Estimates, from a fitted model

# ML-estimated band gap [eV]; ML-estimated Debye characteristic temperature [K]
K3Ta2Ge0.02As0.98Se11 is 1.56 160
RbEr2AgSe4 [Cmcm] is 1.86 204
Cu₂CdGeS₂.₁₅Se₁.₈₅ is 1.71 257
GaAs0.8Bi0.2 is 0.50 289
Tl₀.₄In₀.₈Sn₀.₆Se₂ is 1.22 174
LuZnAsO is 1.79 282
Sr2ZnO2Cu2Te0.25Se1.75 is 2.14 262
Cu₂MgGeSe₄ is 1.61 256